Approximate values from a learned model for possibly hypothetical materials:

compound & symmetry & system & theory & ionization energy [eV] \\
\hline
Tl2Te3O7 & P-1 & (10-2) surface plane & ML-r²SCAN & 5.72 \\
ZnIn2GeAs4 & Pmn2_1 & (100) surface plane & ML-r²SCAN+rVV10 & 5.11 \\